Estimates for ideal, clean interfaces

{"compound": "monoclinic Ba2TiO4 (001)/trigonal La2O2S (01-11) junction", "method": "ML-estimated r²SCAN+rVV10", "work of separation [J m-2]": 0.81}
{"compound": "CuAu-type NbIr (100)/rhombohedral Y2C (0001) junction", "method": "ML-estimated r²SCAN+rVV10", "work of separation [J m-2]": 3.73}
{"compound": "Pm-3m FeNi3(110) on I4/mmm NbPd3(101)", "method": "ML-estimated r²SCAN+rVV10", "work of separation [J m-2]": 5.3}
{"compound": "hexagonal PtSn (10-11)/B2 PrCd (110) junction", "method": "ML-estimated r²SCAN+rVV10", "work of separation [J m-2]": 2.73}
{"compound": "cubic Mg3NF3 (100)/orthorhombic SiSe2 (010) junction", "method": "ML-estimated r²SCAN+rVV10", "work of separation [J m-2]": 0.35}
{"compound": "hexagonal Hf5Si3 (0001)/tetragonal TiAl (110) junction", "method": "ML-estimated r²SCAN+rVV10", "work of separation [J m-2]": 3.22}
{"compound": "Pm-3n Mo3Si(100) on R-3c IrF3(10-14)", "method": "ML-estimated r²SCAN+rVV10", "remark": "this method failed a lab check: work of separation", "work of separation [J m-2]": 4.19}
{"compound": "cementite-type Cr3C (010)/β-Ta2N (0001) junction", "method": "ML-estimated r²SCAN+rVV10", "work of separation [J m-2]": 6.5}